# Properties predicted by machine learning for real and hypothetical materials

| compound | space group | system | theory | remark | result |
|---|---|---|---|---|---|
| Tl3Sc3K4Cs2O12 | Imma | - | ML-HSE06 hybrid DFT | - | predicted band gap 2.43 eV |
| BiY3O6 | P3221 | carbon substituting for oxygen | ML-r²SCAN with HSE06 band edges | further charges may be stable | transition level above valence band (+1/0) 1.60 eV |
| AlZn2Mg4LiO8 | I4/mmm | - | ML-r²SCAN+rVV10 | - | hole mass 1.14 m_e |
| Ca5BaO6 | C2/m | lithium substituting for barium | ML-r²SCAN with HSE06 band edges | further charges may be stable | transition level above valence band (0/-1) 0.78 eV |
| Ca2GeS4 | Fddd | - | ML-r²SCAN+rVV10 | - | formation energy -1.58 eV per atom |
| crystalline HfZr/Al2O3 | - | - | ML-r2SCAN meta-GGA | a learned potential made the glass | unrelaxed work of separation 4.02 J/m² |
| NpInNaBr6 | P-31c | - | ML-r²SCAN+U | without LO-TO splitting | highest zone-center phonon 213 cm⁻¹ |
| CdOHCl | Pmmn | - | ML-r²SCAN+rVV10 | - | shear modulus 14.9 GPa |
| GaAgTeS | I212121 | - | ML-r2SCAN meta-GGA | - | electronic permittivity by r2SCAN 8.00 |
| amorphous Be2La2S5 on GaN | - | - | ML-r²SCAN with hybrid band edges | a learned potential made the glass; this method failed a lab check | electron barrier 1.22 eV |
| WZnO4 | P21/c | carbon substituting for oxygen, Δμ at the growth limit of lowest defect ΔH_f | ML-r²SCAN with HSE06 band edges | further charges may be stable | formation energy with Fermi level in mid gap 2.34 eV |
| junction between Ba0.5Pb0.5ZrO3 and Ba0.5Pb0.5SnO3 (substrate: Ba0.5Pb0.5Hf0.75Ge0.25O3(001)) | - | - | an ML model of a dielectric-dependent hybrid + SOC | this method failed a lab check | electron barrier from the first layer into the second -1.90 eV |
| Y2GeMoO8 | I-4 | - | ML-r2SCAN meta-GGA | - | electron effective mass 3.0 electron masses |
| P-62m Pd2Si(10-10) on P63/mmc WSe2(0001) | - | - | ML-r²SCAN+rVV10 with HSE06 band edges | this method failed a lab check | electron barrier 0.54 eV |
| Ru | P63/mmc | dilute Mn solute | ML-r2SCAN meta-GGA | - | heat of solution from its element 0.14 eV |
| AlCrTiC | P63mc | - | ML-r2SCAN meta-GGA | - | bulk modulus 148 GPa |
| Pd2Sr3 | R-3 | - | ML-r2SCAN meta-GGA | without LO-TO splitting | highest zone-center phonon 146 cm⁻¹ |
| HgMg5Fr2Te2S5 | P-1 | absolute temperature 300 K | ML-r2SCAN meta-GGA | - | isotopically pure lattice thermal conductivity 0.65 W/(m K) |
| non-crystalline GeZrTaOx (Ge:Zr:Ta = 54:32:14) | - | - | ML-r2SCAN meta-GGA | a learned potential made the glass | static dielectric constant 11.8 |
| AgLa3C | C2/m | - | ML-r2SCAN meta-GGA | - | bulk modulus 40.9 GPa |
| IrNi/SiO2 | - | - | ML-r2SCAN meta-GGA | a learned potential made the glass | unrelaxed work of separation 0.70 J/m² |
| non-crystalline Y-Mg-O-N (cation ratio Y:Mg = 74:26, N/(N+O) = 0.3) | - | - | ML-r2SCAN meta-GGA | a learned potential made the glass | static dielectric constant 19.0 |
| junction between La0.5Bi0.5Al0.25Sc0.75O3 and KTaO3 (substrate: PbSn0.5Ti0.5O3(001)) | - | - | an ML model of a dielectric-dependent hybrid + SOC | this method failed a lab check | hole barrier from the first layer into the second 0.90 eV |
| amorphous Si50Li31Y19 oxide | - | - | ML-r²SCAN+rVV10 | a learned potential made the glass | Young's modulus 79 GPa |
| Ca9In15H2Pt5Au | Cmm2 | - | ML-r2SCAN meta-GGA | - | plasma frequency 3.23 eV |
| Zr | P6/mmm | dilute Mg impurity | ML-r2SCAN meta-GGA | - | heat of solution from its element 0.26 eV |
| Zn2PCl | Pna21 | - | ML-HSE06 hybrid DFT | - | electronic permittivity 5.03 |
| monoclinic HfZrO4 (001) [ferroelectric hafnia (100)] with a W5Si3 (101) overlayer, lattice match 4 | - | - | ML-r²SCAN+rVV10 with HSE06 band edges | this method failed a lab check | electron barrier 1.54 eV |
| SnCr6Sb | Pm | - | ML-r2SCAN meta-GGA | - | shear modulus 56 GPa |
| KHC5O4S2 | P21/c | (100) surface | ML-GGA-PBEsol | - | ionization energy 4.72 eV |
| Cd2As2O7 | P-1 | interstitial O, in the growth that favours it most | ML-r²SCAN with HSE06 band edges | further charges may be stable | formation energy with Fermi level in mid gap 2.75 eV |
| Sc3Si5 on diamond (001) | - | - | ML-r²SCAN with HSE06 band edges | this method failed a lab check | electron barrier 4.15 eV |